These calculated values have been blurred a little, so none is exact.

The predicted E_seg per defect for the Ru(202̄1) GB with C_i at site 1, using approximate r2SCAN (Ansatz, on a learned potential's structure, coarse mesh), is about -0.72 eV.
For substitutional Se on the As site at the Al₀.₅Ga₀.₅As/GaAs(001) interface (0.78×10¹⁴ per cm²), approximate r2SCAN gives the interface segregation energy with respect to a bulk-like site in GaAs as -0.1 eV.
Using approximate r2SCAN, we find that the (+1/-1) level relative to the valence band maximum for the Na–vacancy complex (NaZn–VO) in ZnO is about 1.14 eV.
Method: approximate PBE0; property: (+1/0) level relative to the valence band maximum; structure: Nb on the Hf site (NbHf) in monoclinic HfO₂ (P2₁/c, No. 14); value: 4.17 eV.
Method: approximate HSE06; property: (-1/-2) level relative to the valence band maximum; structure: the Be–Hf complex (BeAl–HfAl) in AlN (remark: at or just beyond a band edge in HSE06); value: 5.76 eV.
We consider Be on In's site next to Be on In's site in zinc-blende InP (F-43m), for which the approximate r2SCAN E_rel (lowest found at r = 5.91 Å, q = -2, zero at the nearest pair) is -0.34 eV.
Density functional theory with approximate HSE06 puts the energy barrier for three-dimensional migration for K migration by the interstitial mechanism in TiO2 (I41/amd, anatase, charge +1) at 0.76 eV.
At the approximate r2SCAN level, the substitutional impurity energy on the silicon site in the second atomic plane of Si₀.₅Ge₀.₅, referenced to the principal interface site for the Si₀.₅Ge₀.₅/Si(110) heterojunction with In on an interfacial Ge or Si site (1.19×10¹⁴ per cm²) (remark: the alloy is an ordered stand-in) is 0.0 eV.
